At the ML-r2SCAN+rVV10 with HSE06 band edges level, F-43m NbRuSb(110) on F-43m AlSb(110) shows a valence offset (film less substrate) of 0.4 eV. At the ML-r2SCAN+rVV10 with HSE06 band edges level, Pmc21 AlGaN2(100) [wurtzite (11-20)] on top of P-421m BaS3(001) shows a valence offset (film less substrate) of -0.6 eV. At the ML-r2SCAN+rVV10 with HSE06 band edges level, P-4m2 AlGaAs2(100) [zincblende (110)] on top of Fddd InOF(011) shows a valence offset (film less substrate) of 3.1 eV. According to ML-r2SCAN+rVV10 with HSE06 band edges, Pnma BaSi2O5(100) on top of I4/mmm Bi2O2Se(103) has a valence offset (film less substrate) of -2.2 eV. According to ML-r2SCAN+rVV10 with HSE06 band edges, F-43m CdSe(100) on top of Cmcm Sr2Ta2O7(010) has a valence offset (film less substrate) of 2.4 eV. According to ML-r2SCAN+rVV10 with HSE06 band edges, I-42d CuInS2(110) on top of F-43m InP(110) has a valence offset (film less substrate) of 0.1 eV. According to ML-r2SCAN+rVV10 with HSE06 band edges, P-4m2 AlInP2(100) [zincblende (110)] on top of Fd-3m Ge(100), fit 2 has a valence offset (film less substrate) of -1.2 eV. According to ML-r2SCAN+rVV10 with HSE06 band edges, P-4m2 AlInP2(100) [zincblende (110)] on Pbca PdSe2(001) has a valence offset (film less substrate) of -0.6 eV. At the ML-r2SCAN+rVV10 with HSE06 band edges level, I-42d SiO2(110) on Pnnm InS(100) shows a valence offset (film less substrate) of -2.9 eV. According to ML-r2SCAN+rVV10 with HSE06 band edges, F-43m BP(100) on top of R-3c InBO3(10-11) has a valence offset (film less substrate) of 3.5 eV. According to ML-r2SCAN+rVV10 with HSE06 band edges, R-3 MgTiO3(10-14) on top of P-1 SrGe2Se5(10-1) has a valence offset (film less substrate) of -2.8 eV. According to ML-r2SCAN+rVV10 with HSE06 band edges, P21/m Bi2In4S9(001) on C2/m SrBi2O4(100) has a valence offset (film less substrate) of 0.5 eV. According to ML-r2SCAN+rVV10 with HSE06 band edges, Pnma CaTiO3(100) on top of P21/c LaTaO4(001), fit 2 has a valence offset (film less substrate) of -0.6 eV. At the ML-r2SCAN+rVV10 with HSE06 band edges level, I-4 ZnIn2Se4(100) on P4/nmm LaOCl(001) shows a valence offset (film less substrate) of 1.1 eV. According to ML-r2SCAN+rVV10 with HSE06 band edges, Pm-3m LaAlO3(110) on top of Fm-3m MgO(100) has a valence offset (film less substrate) of -0.9 eV. According to ML-r2SCAN+rVV10 with HSE06 band edges, R-3m Bi2Te2S(0001) on top of Fm-3m HfO2(110) has a valence offset (film less substrate) of 1.1 eV.